Neural-network predictions for known or invented materials

Within ML-r2SCAN+D3, As–Te–Se glass (24 at.% As, 28 at.% Te and 48 at.% Se) (remark: a learned potential made the glass) is found to have a predicted band gap excluding tail states of 1.27 eV.